Within ML-r²SCAN+rVV10, Fm-3m MgO(100) on P4/nmm ZnHCl(001) (remark: this method failed a lab check) is found to have a work of separation of 0.28 J/m².